Estimates, from a fitted model

Table. ML-estimated point of fusion [K].
I3Sc, 1009
Cr6Fe3Sb2Rh2O20, 1752
Cr3Te, 1517
Te0.65Se0.35, 653
InAgB2S6, 970
Br3PS, 352
AlSi, 956
In5Sm3O12, 2157
EuFe4As5, 1311
LiTcO4, 721
Sn2Sr, 1144
MnNb, 2085
Sn4SF6, 661
cubic ZrBr4 (Pa-3, #205), 577
AlVS, 1681
In2NbSeBr9, 601